Surrogate-model predictions

Q: What does ML-r2SCAN+rVV10 give for cesium fluoride (100) [Fm-3m] covered by molybdenum diselenide (0001) [P63/mmc]?
A: The work of separation is 0.2 J/m².